Learned estimates of DFT results for materials that may not exist (not calculations)

With ML-r2SCAN + spin-orbit coupling, we obtain for B<sub>4</sub>BaHN<sub>5</sub> (No. 62) a CB spin splitting of 0.0 meV.
Calculations on C11H15N3O6S (P21) with ML-r2SCAN + spin-orbit coupling yield a CB spin splitting of 0.0 meV.
Calculations on HfS<sub>8</sub>Sr<sub>6</sub> (No. 225) with ML-r2SCAN + spin-orbit coupling yield a CB spin splitting of 0.0 meV.
With ML-r2SCAN + spin-orbit coupling, we obtain for O<sub>7</sub>PRb<sub>2</sub>V (No. 8) a CB spin splitting of 0.0 meV.
With ML-r2SCAN + spin-orbit coupling, we obtain for Rb5Br4Cl (P3m1) a CB spin splitting of 0.0 meV.
With ML-r2SCAN + spin-orbit coupling, we obtain for LiCaMgGeN3 (C2/m) a CB spin splitting of 0.0 meV.
With ML-r2SCAN + spin-orbit coupling, we obtain for C<sub>14</sub>H<sub>18</sub>F<sub>6</sub>Se<sub>2</sub>O<sub>2</sub> (No. 2) a CB spin splitting of 0.0 meV.
Calculations on LuTaO4 (C2/c) with ML-r2SCAN + spin-orbit coupling yield a CB spin splitting of 0.0 meV.
With ML-r2SCAN + spin-orbit coupling, we obtain for Ba<sub>2</sub>Bi<sub>3</sub>Ca<sub>2</sub>CsO<sub>10</sub> (No. 2) a CB spin splitting of 0.0 meV.
Calculations on Bi<sub>2</sub>Ga<sub>4</sub>S<sub>9</sub> (No. 11) with ML-r2SCAN + spin-orbit coupling yield a CB spin splitting of 0.0 meV.
With ML-r2SCAN + spin-orbit coupling, we obtain for Rb2CdPH (P21/m) a CB spin splitting of 0.0 meV.
Calculations on AgAsLi<sub>2</sub>S<sub>4</sub> (No. 121) with ML-r2SCAN + spin-orbit coupling yield a CB spin splitting of 0.0 meV.